Within ML-DD-RSH-CAM, a substitutional Y impurity at the Cd site in LiAlCd₅Se₃S₄ in P6₃, #173 (remark: further charges may be stable) is found to have an ε(0/1-) − E_v of 3.2 eV.
Within ML-r2SCAN+rVV10, a neutral S monovacancy in Ca₆Bi₂S₉ in P3̄1m, #162 (S-rich conditions) is found to have a ΔE_f of 3.0 eV.
the Pm3̄m Ca₃PN(110)/R3̄c Ga₂O₃(011̄2) interface was studied in ML-r2SCAN+rVV10 with HSE06 band edges, where its barrier height for holes going from Ca₃PN to Ga₂O₃ equals 3.8 eV.
Within ML-r2SCAN+rVV10 with HSE06 band edges, the I4̄2m Cu₂CdSiTe₄(110)/Fm3̄m CaF₂(111) interface is found to have a barrier height for holes going from Cu₂CdSiTe₄ to CaF₂ of 5.2 eV.